The numbers that follow are not calculations or measurements: all are machine-learned estimates of what the specified method would give. Some random noise has been added.

Density functional theory with estimated r2SCAN puts the film-substrate work of separation (including relaxation, with the impurity remaining on the surface where it is more stable) for Ag(111)/NiGe(111) with a sheet density of 1.3e15 Mg atoms per cm² between film and substrate (remark: not checked against measurements) at about 1.9 J m-2.
For the relaxed separation work of NiAl(110) in contact with WB(112) across an interface containing 2.6 atoms of Zr per square nanometre (remark: not checked against measurements), estimated r2SCAN yields 2.08 J m-2.
The table lists the estimated r²SCAN+rVV10 relaxed separation energy per unit area for a layer of NiAl(110) on a substrate of VSi2(11-21) with 7.6 atoms/nm² of S sandwiched between them (remark: this method has passed no lab check, and failed one on pairs that react) as about 0.8 J m-2.
What does estimated r²SCAN+rVV10 give for the relaxed film-substrate work of separation of Sn(100) in contact with HfSi(210) across an interface containing an amount of Zr equivalent to 0.33 ML (remark: this method has passed no lab check, and failed one on pairs that react)? 2.02 J m-2.
Based on estimated r2SCAN, the relaxed adhesion energy (work per area to split the interface, minimized over which surface keeps the impurity) for the interface between Sn(100) and B-ended ScB2(11-21) containing 9.5e14 atoms/cm² of Cr (remark: not checked against measurements) is estimated at 2.96 J m-2.
Estimated r2SCAN puts the relaxed work of separation (cost per unit area of detaching the film, with the impurity on the more favourable face) for CoAl(110) on Hf-ended HfB2(0001) with 9.4 atoms of H per square nanometre trapped beneath the film (remark: not checked against measurements) at 2.6 J m-2.
Here the work of separation (relaxed, with the impurity staying on whichever surface gives the lower energy) for the Sr(001)-on-Zr-ended ZrB2(0001) interface carrying 1.2e15 O atoms per square centimetre (remark: not checked against measurements) is given by estimated r2SCAN as 2.3 J m-2.
This section concerns a film of Cr(110) on Ta-ended tungsten carbide-structured TaN(0001) with a sheet density of 2.7e14 B atoms per cm² at the interface (remark: this method has passed no lab check, and failed one on pairs that react), whose relaxed separation energy per unit area in estimated r²SCAN+rVV10 is about 5.3 J m-2.
The estimated r2SCAN data give the relaxed separation work for Ir(111) on rutile-structured TiO2(101) with N at a dose of 1.0e15 cm^-2 where the two meet (remark: not checked against measurements) as 0.14 J m-2.
Result for the Pt3Sn(111)/O-ended PdCoO2(0001) interface after the addition of 3.4e14 O atoms per square centimetre (remark: not checked against measurements), estimated r2SCAN level, impurity-modified work of separation: 1.4 J m-2.
The estimated r²SCAN+rVV10 value of the separation energy per unit area (after relaxation, impurity kept on the side that minimizes the energy) for Mo(110) in contact with tetragonal zirconia-structured HfO2(101) across an interface containing O at an areal density of 13.4 nm^-2 (remark: this method failed a lab check: a work of adhesion's change between two substrates) is 0.46 J m-2.
Entry for W(110) on V-ended V3Si(001) with an amount of S equivalent to 3/4 ML between them (remark: not checked against measurements): estimated r2SCAN film-substrate work of separation (including relaxation, with the impurity remaining on the surface where it is more stable) = 2.25 J m-2.
If estimated r²SCAN+rVV10 is used for the Al3Sc(111)/TiSi(001) interface with N impurities at 9.9e14 cm⁻² (remark: this method has passed no lab check, and failed one on pairs that react), the resulting relaxed interfacial work of separation is 1.4 J m-2.
